Machine-learning estimates, not calculations

We ran surrogate r²SCAN+rVV10 on P63/mmc Hf3Al3C5(0001) on Pm-3m MgPd(111) and found that its work per unit area to separate the interface into two free surfaces is 3 J/m2.
We ran surrogate r²SCAN+rVV10 on cubic GaN(110) covered by B2 YAg(111) (remark: this method failed a lab check: work of separation) and found that its work per unit area to separate the interface into two free surfaces is 2.74 J/m2.
We ran surrogate r²SCAN+rVV10 on cubic LaPt2(111) covered by rhombohedral Ti5Al2C3(0001) and found that its work per unit area to separate the interface into two free surfaces is 3.61 J/m2.
When Al3Sc(111) in contact with Li3PO4(010) is calculated with surrogate r²SCAN+rVV10 (remark: this method failed a lab check: a work of adhesion's change between two substrates), the reversible work per unit area to separate the interface into two free surfaces is 0.91 J/m2.
We ran surrogate r²SCAN+rVV10 on I-4 Zr3Te(110) on Pm-3m Pd3Sn(110) and found that its work per unit area to separate the interface into two free surfaces is 4.59 J/m2.
We ran surrogate r²SCAN+rVV10 on P-421c Pd4Se(100) on Pnnm OsSb2(010) (remark: this method failed a lab check: work of separation) and found that its work per unit area to separate the interface into two free surfaces is 2.66 J/m2.
We ran surrogate r²SCAN+rVV10 on K(110) in contact with rutile-type SiO2(100) (remark: this method failed a lab check: a work of adhesion's change between two substrates) and found that its reversible work per unit area to separate the interface into two free surfaces is 0.78 J/m2.
When orthorhombic Sr2Sn(101) covered by TiSi2(001) (Cmcm) is calculated with surrogate r²SCAN+rVV10 (remark: this method failed a lab check: work of separation), the work per unit area to separate the interface into two free surfaces is 1.45 J/m2.
When tetragonal CaO2(001) covered by tetragonal Pd4S(001) is calculated with surrogate r²SCAN+rVV10 (remark: this method failed a lab check: work of separation), the work per unit area to separate the interface into two free surfaces is 1.07 J/m2.
We ran surrogate r²SCAN+rVV10 on tetragonal Cu2CdSiTe4(110) covered by rhombohedral Sb(0001) (remark: this method failed a lab check: work of separation) and found that its work per unit area to separate the interface into two free surfaces is 0.35 J/m2.
When cubic SrS(100) covered by cubic CdTe(100) is calculated with surrogate r²SCAN+rVV10, the work per unit area to separate the interface into two free surfaces is 0.43 J/m2.
When γ-AgI(110) covered by AuCu3-type TmIn3(100) is calculated with surrogate r²SCAN+rVV10 (remark: this method failed a lab check: work of separation), the work per unit area to separate the interface into two free surfaces is 0.96 J/m2.
We ran surrogate r²SCAN+rVV10 on cubic CdSe(111)A covered by tetragonal VNi3(112) (remark: this method failed a lab check: work of separation) and found that its work per unit area to separate the interface into two free surfaces is 1.75 J/m2.
When tetragonal W2B(211) covered by hexagonal Ho(10-11) is calculated with surrogate r²SCAN+rVV10, the work per unit area to separate the interface into two free surfaces is 3.83 J/m2.
When cubic HfPdSn(100) covered by orthorhombic BaPd(010) is calculated with surrogate r²SCAN+rVV10 (remark: this method failed a lab check: work of separation), the work per unit area to separate the interface into two free surfaces is 1.59 J/m2.
When hexagonal WN(0001) covered by cubic RuAl(111) is calculated with surrogate r²SCAN+rVV10, the work per unit area to separate the interface into two free surfaces is 5.91 J/m2.
When Pm-3m CsBr(100) on Fm-3m KCl(100) is calculated with surrogate r²SCAN+rVV10, the work per unit area to separate the interface into two free surfaces is 0.15 J/m2.
We ran surrogate r²SCAN+rVV10 on chalcopyrite CuAlTe2(001) covered by hexagonal VB2(10-12) (remark: this method failed a lab check: work of separation) and found that its work per unit area to separate the interface into two free surfaces is 2.32 J/m2.
We ran surrogate r²SCAN+rVV10 on P63/m Nb3Se4(11-20) on Fm-3m Cu(100) and found that its work per unit area to separate the interface into two free surfaces is 1.29 J/m2.
When Pnma PdGe(111) on P42/m La2Pd2O5(100) is calculated with surrogate r²SCAN+rVV10 (remark: this method failed a lab check: work of separation), the work per unit area to separate the interface into two free surfaces is 1.34 J/m2.
We ran surrogate r²SCAN+rVV10 on Pm-3m Pd3Sn(100) on Pmc21 InGaN2(010) [wurtzite (10-10)] (remark: this method failed a lab check: work of separation) and found that its work per unit area to separate the interface into two free surfaces is 2.45 J/m2.
We ran surrogate r²SCAN+rVV10 on γ-AgI(100) covered by hexagonal Be(0001) (remark: this method failed a lab check: work of separation) and found that its work per unit area to separate the interface into two free surfaces is 0.66 J/m2.
When Fe(110) in contact with Ti-terminated Ti3AlC2(0001) is calculated with surrogate r²SCAN+rVV10 (remark: this method has passed no lab check, and failed one on pairs that react), the reversible work per unit area to separate the interface into two free surfaces is 4.66 J/m2.
We ran surrogate r²SCAN+rVV10 on cubic CaS(100) covered by cubic NiAl(111) (remark: this method failed a lab check: work of separation) and found that its work per unit area to separate the interface into two free surfaces is 1.09 J/m2.